# ML estimates for known or invented materials (not simulated directly)

crystal, symmetry, system, method, remark, result
Sc₈YCa₃O₁₆, "Pm, #6", "neutral O vacancy defect, O-rich growth conditions", ML-GGA-PBEsol, -, formation energy 6.8 eV
monolayer phosphorene on ZrN(100), -, -, ML-r2SCAN+rVV10 with HSE06 band edges, this method failed a lab check, electron barrier 0.1 eV